Values estimated by a neural network for possibly hypothetical materials:

V3La2Ge4 (space group P21/c, monoclinic) was studied in ML-r2SCAN, where its enthalpy of formation equals -0.60 eV/atom.

Within ML-r2SCAN+rVV10, ThSe (space group Pm-3m) is found to have an incompressibility of 111 GPa.

Within ML-r2SCAN+rVV10 and HSE06, YGdK2Si2O8 (space group Cm, monoclinic) is found to have an electronic part of the relative permittivity (ε_el) of 2.93.

Within ML-r2SCAN, P in Mo at 500 K is found to have a free energy change per solute atom on segregation from the bulk to grain boundaries of -1.83 eV.

Within ML-r2SCAN, Be15Mg15Tl2S32 (space group P-4, tetragonal) is found to have a predicted energy band gap of 0.68 eV.

Ni13Si3 (space group Im-3m, cubic) was studied in ML-r2SCAN, where its predicted energy band gap equals 0.00 eV.

Within ML-r2SCAN, a (2 1 0) slab of RhCo2 (space group Pnma, orthorhombic) is found to have an E_surf of 2.28 J m-2.

Within ML-r2SCAN, Pt5SmAt2 (space group I4/mmm, tetragonal) is found to have a ρ(300 K) of 56 μΩ cm.

Within ML-HSE06 with spin–orbit coupling, Zn0.125Cd0.875Se0.875Te0.125/Cd0.6875Mg0.3125S0.625Se0.375 on GaSb(110) (remark: this method failed a lab check) is found to have a barrier height for electrons going from Zn0.125Cd0.875Se0.875Te0.125 to Cd0.6875Mg0.3125S0.625Se0.375 of 0.18 eV.

ZnTa/a-Al2O3 was studied in ML-r2SCAN (remark: a learned potential made the glass; this method failed a lab check), where its effective work function of the metal on the dielectric equals 3.90 eV.

A dilute Ru solute in Sn (space group Fd-3m) was studied in ML-r2SCAN, where its E_sol relative to the pure solute element equals 2.07 eV.

Within ML-r2SCAN+rVV10, Zn4BaTeS4 (space group I-4, tetragonal) is found to have a m_h* of 0.99 m_e.

AuBiOS (space group P21, monoclinic) was studied in ML-r2SCAN, where its electron effective mass equals 0.54 m_e.

Antisite silicon on the beryllium sublattice (Si_Be) in BeAg2SiSe4 (space group I-42m, tetragonal) (growth conditions giving the lowest defect formation energy) was studied in ML-r2SCAN with HSE06 band edges (remark: further charges may be stable), where its energy of defect formation with the Fermi level at the gap centre equals 1.63 eV.

Within ML-r2SCAN with HSE06 band edges, nitrogen at the fluorine position (N_F) in YF3 (space group Pnma, orthorhombic) (growth conditions giving the lowest defect formation energy) (remark: further charges may be stable) is found to have an energy of defect formation with the Fermi level at the gap centre of 2.83 eV.

NbMg2CuSe4 (space group Pmn21, orthorhombic) was studied in ML-DD-RSH-CAM with spin-orbit coupling, where its predicted energy band gap equals 1.90 eV.

Cs2Al2O9P2 (space group P-1, triclinic) (T/K = 300) was studied in ML-r2SCAN, where its isotopically pure κ_ph equals 1.10 W m⁻¹ K⁻¹.

amorphous Si52N48 at 2.738 g/cm³ was studied in ML-r2SCAN+rVV10 (remark: a learned potential made the glass), where its tensile modulus equals 209 GPa.

the In0.625Al0.375As0.5625Sb0.4375/InAs interface, strained to InAs (110) was studied in ML-HSE06 with spin–orbit coupling (remark: this method failed a lab check), where its barrier height for holes going from In0.625Al0.375As0.5625Sb0.4375 to InAs equals 0.21 eV.

A neutral Te vacancy in Ca2CuFeAs2Te (space group P2/m) (Te-rich) was studied in ML-r2SCAN, where its defect formation energy equals 3.31 eV.

monolayer PbI2 on PtTe2 was studied in ML-r2SCAN+rVV10 with HSE06 band edges (remark: this method failed a lab check), where its Schottky barrier to the conduction band equals 0.13 eV.

Zr3Hf3O10Se2 (space group P-1, triclinic) was studied in ML-r2SCAN, where its m_h* equals 0.97 m_e.

A (0001) slab of FeGa2Ti2Y4S14 (space group P-3m1, trigonal) was studied in ML-r2SCAN, where its E_surf equals 0.23 J m-2.

Within ML-r2SCAN+rVV10, the cubic ScF3(110)/cubic CaO(100) interface (remark: this method failed a lab check) is found to have an ideal work of separation of 0.78 J m-2.